Estimated by a model fitted to DFT

| crystal | method | work of separation [J/m²] |
|---|---|---|
| P4/nmm NdOCl(001)/P-4m2 InGaP2(001) [zincblende (100)] interface | surrogate r2SCAN+rVV10 | 0.46 |